Estimated by a model fitted to DFT

zinc-blende GaAs (space group F-43m), F on As's site next to Mg on Ga's site by ML-HSE06 hybrid DFT => binding energy (positive if they attract) (between neutral defects) 2.11 eV
wurtzite AlN, La_Al–Ga_Al center by surrogate HSE06 hybrid DFT => binding energy (positive if they attract) (Ga_Al(0) + La_Al(+1) → Ga_Al–La_Al(+1)) 0.09 eV
B1 N1 (space group F-43m), V_N–F_N center by ML-predicted HSE06 hybrid DFT => binding energy (positive if they attract) (F_N(0) + v_N(+1) → F_N–v_N(+1)) 1.43 eV
2H-MoS2, Li_Mo–As_S center by surrogate HSE06 hybrid DFT => binding energy (positive if they attract) (Fermi level at the valence band's top) 1.71 eV
wurtzite GaN (space group P63mc), La on Ga's site next to Si on N's site by surrogate HSE06 hybrid DFT => binding energy (positive if they attract) (Fermi level at the valence band's top) 1.69 eV
ferroelectric orthorhombic HfO2, Fe_Hf–Al_Hf center by ML-estimated HSE06 hybrid DFT => binding energy (positive if they attract) (Al_Hf(0) + Fe_Hf(0) → Al_Hf–Fe_Hf(0)) 0.58 eV
beta-Si3N4, Mn_i–Sc_Si center by ML-predicted HSE06 hybrid DFT => binding energy (positive if they attract) (Fermi level at the conduction band's bottom) 0 eV
rutile TiO2 (space group P4_2/mnm), Ta_Ti–Ca_Ti center by ML-estimated HSE06 hybrid DFT => binding energy (positive if they attract) (Fermi level at mid-gap) 0.1 eV
2H-WS2 (space group P6_3/mmc), Y_W–La_W center by ML-predicted HSE06 hybrid DFT => binding energy (positive if they attract) (Fermi level at mid-gap) 0.28 eV
α-quartz SiO2, O_Si–C_O center by ML-HSE06 hybrid DFT => binding energy (positive if they attract) (Fermi level at the conduction band's bottom) -0.85 eV
theta-Al2O3, Ca_Al–Ba_Al center by ML-predicted HSE06 hybrid DFT => binding energy (positive if they attract) (Ba_Al(+1) + Ca_Al(-1) → Ba_Al–Ca_Al(0)) 0.95 eV
monoclinic ZrO2 (space group P2_1/c), Ta_Zr–Ba_Zr center by ML-predicted HSE06 hybrid DFT => binding energy (positive if they attract) (Ba_Zr(-2) + Ta_Zr(0) → Ba_Zr–Ta_Zr(-2)) 0.17 eV
C (space group Fd-3m), Ba on C's site next to Mo on C's site by surrogate HSE06 hybrid DFT => binding energy (positive if they attract) (Ba_C(0) + Mo_C(+2) → Ba_C–Mo_C(+2)) 4.37 eV
ZB InP, Be_In–Al_In center by ML-predicted HSE06 hybrid DFT => binding energy (positive if they attract) (Fermi level at mid-gap) -0.06 eV
4H-SiC (space group P63mc), vacancy of C next to interstitial vanadium (V, which isn't a vacancy) by ML-estimated HSE06 hybrid DFT => binding energy (positive if they attract) (Fermi level at mid-gap) 3.17 eV
zircon-type HfSiO4, P_Si–Mn_Hf center by ML-HSE06 hybrid DFT => binding energy (positive if they attract) (Mn_Hf(-2) + P_Si(-1) → Mn_Hf–P_Si(-3)) 0.05 eV